compound	symmetry	case	functional	remark	result
a-(HfO2)0.54(GeO2)0.33(MgO)0.13	-	-	ML-r²SCAN+rVV10	a learned potential made the glass	Young's modulus 118 GPa
a-(Al2O3)0.376(HfO2)0.496(Ta2O5)0.128	-	-	ML-r²SCAN+rVV10	a learned potential made the glass	density 6.60 g/cm³
Sn(101)/single-layer GeS junction	-	-	ML-r²SCAN+rVV10	-	unrelaxed work of separation 0.46 J/m²
tetragonal Zr3Al10Au2	P4_2/mmc, No. 131	(111) facet	ML-RPBE	-	adsorption energy of OH by RPBE -1.32 eV